Estimates from a network trained on simulations for materials that may not exist (not first-principles results)

Calculations on Pmmn RuB₂ (110)/I4/mmm MoSi₂ (110) with ML-r²SCAN+rVV10 (remark: this method failed a lab check) yield a W_sep of 3.60 J m-2. With ML-r²SCAN+U+rVV10, we obtain for Cd(AsF6)2 in P-1 an effective mass (holes) of 20.5 m_e. With ML-r²SCAN+rVV10, we obtain for bilayer Cu₂WS₄ (remark: this method failed a lab check) a work of separation W_sep of 0.274 J m-2. With ML-r²SCAN+rVV10, we obtain for the (221) Tc₂UTh₂ surface in C2/c, no. 15 a vacuum work function of 3.48 eV. With ML-r²SCAN+rVV10, we obtain for K2HfSe3 in P21/m a conduction-band effective mass of 0.94 m_e. With ML-r2SCAN meta-GGA, we obtain for the (10-12) CrLaTeO₆ surface in P-31c, no. 163 an ionization energy of 4.96 eV. Calculations on Fm-3m Mg2Ge(110) on R-3m MgCN2(11-20) with ML-r²SCAN+rVV10 with HSE06 band edges yield a valence band offset Ev(Mg₂Ge) − Ev(MgCN₂) of 3.20 eV. With an ML model of a dielectric-dependent hybrid + spin-orbit coupling, we obtain for the interface of BiLu0.25Al0.75O3 with LaIn0.75Al0.25O3, (001) orientation, at the in-plane lattice constant of BaSn0.25Ti0.75O3 (remark: this method failed a lab check) a valence band offset Ev(BiAl₀.₇₅Lu₀.₂₅O₃) − Ev(LaAl₀.₂₅In₀.₇₅O₃) of 0.35 eV.